Values estimated by a neural network (not simulated directly)

Ag3Ga11Zn12Al9Mg3Sr6 (P-4m2) | ML-r2SCAN | predicted Eg 0.0 eV